Machine-learning estimates, not calculations

Task: estimate the ML-predicted HSE result for interstitial K next to interstitial Na in wurtzite GaN (P63mc).
Answer: pair binding energy (neutral defects, energy cost of separating the pair) -0.31 eV

Q: What does ML-estimated HSE give for Cu on Hf's site next to interstitial Li in monoclinic HfO2 (P21/c) (remark: shallow levels aren't counted)?
A: The (0/-) acceptor level above the valence band is 1.66 eV.

Task: estimate the ML-estimated HSE result for a substitutional arsenic impurity at the aluminum site complexed with a substitutional magnesium impurity at the aluminum site in corundum (Al$_2$O$_3$).
Answer: pair binding energy (neutral defects, energy cost of separating the pair) 3.7 eV

Q: What does ML-HSE give for a substitutional nitrogen impurity at the carbon site complexed with a substitutional oxygen impurity at the silicon site in 4H-SiC (P6$_3$mc)?
A: The pair binding energy ((N$_{\mathrm{C}}$–O$_{\mathrm{Si}}$)$^{2+}$ from N$_{\mathrm{C}}^{+}$ + O$_{\mathrm{Si}}^{+}$, energy cost of separating the pair) is 0.45 eV.